# Predictions of a model fitted to DFT

With ML-r2SCAN+rVV10, we obtain for Mg2Al6Zn in Cmcm a rigidity modulus of 28.9 GPa.

With ML-r2SCAN with HSE06 band edges, we obtain for a Sn_{As} center in CdZnAs4 in P2_1/c (remark: further charges may be stable) an acceptor ionization energy (0/−1) of 0.14 eV.

Calculations on an I_{S} center in Ba2TiS4 in Pnma with ML-HSE (remark: further charges may be stable) yield a (+1/0) level relative to the valence band maximum of 2.32 eV.

With ML-r²SCAN, we obtain for YHfAu10 in Pmmm an unscreened plasma frequency of 4.62 eV.